Within ML-r2SCAN+rVV10 with HSE06 band edges, Mo5Si3(100)/K2MgH4(001) (remark: this method failed a lab check) is found to have an n-type SBH of 1.35 eV.

SrIrTeO6 (space group P312) was studied in ML-r²SCAN, where its hole effective mass equals 4.3 m0.

Within an ML model of a dielectric-dependent hybrid + spin-orbit coupling, the β-Al0.5In0.25Ga1.25O3/β-Al1.5Ga0.5O3 interface, (001) orientation, at the in-plane lattice constant of β-AlGaO3 (remark: this method failed a lab check) is found to have a conduction band lineup (second layer measured from the first layer) of 1.23 eV.

Within ML-GGA-PBEsol, Y2NiN2 (space group I4/mmm) is found to have a bulk elastic modulus of 161 GPa.

GaSiCN (space group I212121) was studied in ML-r²SCAN (remark: without LO-TO splitting), where its top zone-centre optical mode equals 892 cm^-1.

Within ML-r2SCAN+rVV10 with HSE06 band edges, InBi(001)/Ga2AsP(001) [zincblende (100)] (remark: this method failed a lab check) is found to have an n-type SBH of 1.54 eV.

Within ML-r²SCAN, SrMgGa4 (space group P-6m2) is found to have an estimated energy band gap of 0.00 eV.

Ca6Au5 (space group Immm) was studied in ML-r²SCAN, where its Drude plasma energy ħΩ_p equals 3.95 eV.

Na6Ge5Te3Se4S6 (space group P21) was studied in ML-r2SCAN+rVV10, where its bulk elastic modulus equals 21.1 GPa.

OsPdP6 (space group Pn-3) was studied in ML-r²SCAN, where its E_form equals -0.42 eV/atom.

a-Co-P-Ta (15 at.% P and 15 at.% Ta, balance Co) was studied in ML-r²SCAN (remark: a learned potential made the glass), where its E_form equals -0.13 eV/atom.

La2Zr3V5O20 (space group C2/c) was studied in ML-r2SCAN+U and HSE06, where its electronic contribution to the dielectric constant equals 4.36.